Estimates from a network trained on simulations for real and hypothetical materials:

ML-HSE06 run on Sn5PtK4Ge4 (No. 107) finished: estimated energy band gap = 1.03 eV